amorphous Se-Te-As (30 at.% Te and 15 at.% As, balance Se)
functional: ML-r²SCAN+D3
remark: a learned potential made the glass
per-atom formation energy: 0.07 eV/atom

amorphous Se-As-Te (25 at.% As and 22 at.% Te, balance Se)
functional: ML-r²SCAN+D3
remark: a learned potential made the glass
per-atom formation energy: 0.03 eV/atom

amorphous Si-La-O (cation ratio Si:La = 62:38)
functional: ML-r2SCAN
remark: a learned potential made the glass
per-atom formation energy: -3.25 eV/atom

amorphous Al66Si34 oxynitride with 39% N
functional: ML-r2SCAN
remark: a learned potential made the glass
per-atom formation energy: -2.26 eV/atom

amorphous Al36Sr34Si30 oxide
functional: ML-r2SCAN
remark: a learned potential made the glass
per-atom formation energy: -3.17 eV/atom

amorphous S-As-Ge (35 at.% As and 26 at.% Ge, balance S)
functional: ML-r²SCAN+D3
remark: a learned potential made the glass
per-atom formation energy: -0.08 eV/atom

amorphous Ge27As19Sb19Se28Te7
functional: ML-r²SCAN+D3
remark: a learned potential made the glass
per-atom formation energy: -0.02 eV/atom

amorphous Si-Al-Ti-Mg-O (cation ratio Si:Al:Ti:Mg = 68:19:7:6)
functional: ML-r2SCAN
remark: a learned potential made the glass
per-atom formation energy: -2.96 eV/atom

amorphous S-Si-Sb (43 at.% Si and 12 at.% Sb, balance S)
functional: ML-r²SCAN+D3
remark: a learned potential made the glass
per-atom formation energy: -0.32 eV/atom

amorphous S-As-Sb (14 at.% As and 11 at.% Sb, balance S)
functional: ML-r²SCAN+D3
remark: a learned potential made the glass
per-atom formation energy: -0.02 eV/atom

amorphous As24Ge26Se50
functional: ML-r²SCAN+D3
remark: a learned potential made the glass
per-atom formation energy: -0.08 eV/atom

amorphous Te-As-Sb (15 at.% As and 11 at.% Sb, balance Te)
functional: ML-r²SCAN+D3
remark: a learned potential made the glass
per-atom formation energy: 0.09 eV/atom

amorphous Si-Ta-Al-O (cation ratio Si:Ta:Al = 39:37:24)
functional: ML-r2SCAN
remark: a learned potential made the glass
per-atom formation energy: -2.96 eV/atom

amorphous Al14.4Y13.6Si12O48N12
functional: ML-r2SCAN
remark: a learned potential made the glass
per-atom formation energy: -2.89 eV/atom

amorphous As-Ga-Si (21 at.% Ga and 8 at.% Si, balance As)
functional: ML-r²SCAN+D3
remark: a learned potential made the glass
per-atom formation energy: -0.30 eV/atom

amorphous Sr-Mg-Si-O (cation ratio Sr:Mg:Si = 47:38:15)
functional: ML-r2SCAN
remark: a learned potential made the glass
per-atom formation energy: -2.98 eV/atom

amorphous Te-Sb-Ge (18 at.% Sb and 12 at.% Ge, balance Te)
functional: ML-r²SCAN+D3
remark: a learned potential made the glass
per-atom formation energy: 0.04 eV/atom

amorphous Y-Nb-Ga-O (cation ratio Y:Nb:Ga = 44:42:14)
functional: ML-r2SCAN
remark: a learned potential made the glass
per-atom formation energy: -3.04 eV/atom

amorphous Te-Ge-S-Al-As (28 at.% Ge, 17 at.% S, 15 at.% Al and 5 at.% As, balance Te)
functional: ML-r²SCAN+D3
remark: a learned potential made the glass
per-atom formation energy: -0.26 eV/atom

amorphous Ga24As27S43Se6
functional: ML-r²SCAN+D3
remark: a learned potential made the glass
per-atom formation energy: -0.37 eV/atom

amorphous As-Se-Ge (38 at.% Se and 15 at.% Ge, balance As)
functional: ML-r²SCAN+D3
remark: a learned potential made the glass
per-atom formation energy: -0.01 eV/atom

amorphous Si-Al-La-Sr-O (cation ratio Si:Al:La:Sr = 54:29:13:4)
functional: ML-r2SCAN
remark: a learned potential made the glass
per-atom formation energy: -3.11 eV/atom

amorphous Si29.5Y3.9Al1.8O59.7N5.2
functional: ML-r2SCAN
remark: a learned potential made the glass
per-atom formation energy: -2.83 eV/atom

amorphous Y59As41 oxynitride with 40% N
functional: ML-r2SCAN
remark: a learned potential made the glass
per-atom formation energy: -2.27 eV/atom